ML estimates for possibly hypothetical materials (not calculations).

We ran ML-r2SCAN on Ca<sub>2</sub>NbB<sub>6</sub> (P6/mmm) and found that its room-temperature resistivity is 22 μΩ·cm.